Estimates for ideal, clean interfaces

{"formula": "Co2Si (001) on ScAl3 (110)", "xc": "surrogate r²SCAN+rVV10", "work of separation (WoS) [J m⁻²]": 3.5}
{"formula": "CuAl (001) on NaLuS2 (10-14)", "xc": "surrogate r²SCAN+rVV10", "remark": "this method failed a lab check: work of separation", "work of separation (WoS) [J m⁻²]": 1}
{"formula": "R-3c LaCuO3(11-20) on Imm2 Cu2SnTe3(010)", "xc": "surrogate r²SCAN+rVV10", "work of separation (WoS) [J m⁻²]": 0.8}
{"formula": "Cu (100) on Ti2O3 (0001)", "xc": "surrogate r²SCAN+rVV10", "work of separation (WoS) [J m⁻²]": 2}
{"formula": "Ti(0001) on TiB(101) (FeB structure)", "xc": "surrogate r²SCAN+rVV10", "remark": "this method has passed no lab check, and failed one on pairs that react", "interfacial cleavage energy [J m⁻²]": 5.2}
{"formula": "F-43m NiMnSb(111) on Pm-3m HoTl(110)", "xc": "surrogate r²SCAN+rVV10", "work of separation (WoS) [J m⁻²]": 2.5}
{"formula": "RuO2 (101) on Hf (0001)", "xc": "surrogate r²SCAN+rVV10", "work of separation (WoS) [J m⁻²]": 6}
{"formula": "LiPb (11-20) on ZrTe (10-10)", "xc": "surrogate r²SCAN+rVV10", "work of separation (WoS) [J m⁻²]": 0.5}
{"formula": "RuB2 (100) on Ag2BaSnS4 (010)", "xc": "surrogate r²SCAN+rVV10", "remark": "this method failed a lab check: work of separation", "work of separation (WoS) [J m⁻²]": 1.5}
{"formula": "BaHfN2 (001) on AgInO2 (01-12)", "xc": "surrogate r²SCAN+rVV10", "work of separation (WoS) [J m⁻²]": 1}
{"formula": "V3B4 (001) on Cs2P3 (111)", "xc": "surrogate r²SCAN+rVV10", "remark": "this method failed a lab check: work of separation", "work of separation (WoS) [J m⁻²]": 1.1}
{"formula": "Cr (111) on Pb (111)", "xc": "surrogate r²SCAN+rVV10", "work of separation (WoS) [J m⁻²]": 2.2}
{"formula": "C2/m Sr2Ru3O10(100) on P63/mmc Nb4AlC3(0001)", "xc": "surrogate r²SCAN+rVV10", "work of separation (WoS) [J m⁻²]": 3.8}
{"formula": "P63/mmc Tb(0001) on P63/mmc BN(0001)", "xc": "surrogate r²SCAN+rVV10", "remark": "this method failed a lab check: work of separation", "work of separation (WoS) [J m⁻²]": 0.7}
{"formula": "PtTe (0001) on Ti2N (110)", "xc": "surrogate r²SCAN+rVV10", "work of separation (WoS) [J m⁻²]": 2.6}
{"formula": "NiSi (001) on TmAu (100)", "xc": "surrogate r²SCAN+rVV10", "work of separation (WoS) [J m⁻²]": 3.7}
{"formula": "Ca (001)/Ta-terminated TaN (10−11) (tungsten carbide structure)", "xc": "surrogate r²SCAN+rVV10", "remark": "this method has passed no lab check, and failed one on pairs that react", "interfacial cleavage energy [J m⁻²]": 2.4}
{"formula": "Au(001) on ZrSi2(001) (C49 structure)", "xc": "surrogate r²SCAN+rVV10", "remark": "this method has passed no lab check, and failed one on pairs that react", "interfacial cleavage energy [J m⁻²]": 2.7}
{"formula": "P6/mmm SrAg5(10-10) on Pm-3m ScAl3(100)", "xc": "surrogate r²SCAN+rVV10", "work of separation (WoS) [J m⁻²]": 2}
{"formula": "NdCd (100) on CoGa3 (001)", "xc": "surrogate r²SCAN+rVV10", "work of separation (WoS) [J m⁻²]": 3}
{"formula": "Pnma Co2Si(101) on P-3m1 BaMg2P2(0001)", "xc": "surrogate r²SCAN+rVV10", "remark": "this method failed a lab check: work of separation", "work of separation (WoS) [J m⁻²]": 2.1}
{"formula": "PtS (100) on ZnGeP2 (101)", "xc": "surrogate r²SCAN+rVV10", "work of separation (WoS) [J m⁻²]": 1.5}
{"formula": "NbAs (101) on Nb3Si2 (110)", "xc": "surrogate r²SCAN+rVV10", "work of separation (WoS) [J m⁻²]": 3.6}
{"formula": "PtAl (100) on Ta (110)", "xc": "surrogate r²SCAN+rVV10", "work of separation (WoS) [J m⁻²]": 4}